Surrogate-model predictions

Crystal	Theory	Remark	Work of separation (WoS) [J/m2]
P6$_3$/mmc Re(0001)/P4/nmm CaHCl(001) junction	ML-predicted r2SCAN+rVV10	this method failed a lab check: work of separation	0.35
Pm$\bar{3}$m NdCd(100)/P4/nmm SrHCl(001) junction	ML-predicted r2SCAN+rVV10	this method failed a lab check: work of separation	0.44
Amm2 KNbO$_3$(100)/Pm$\bar{3}$m SrTiO$_3$(100) junction	ML-predicted r2SCAN+rVV10	-	1.11
I4$_1$/a NbO$_2$(100)/R$\bar{3}$m CuInO$_2$(01$\bar{1}$2) junction	ML-predicted r2SCAN+rVV10	-	1.1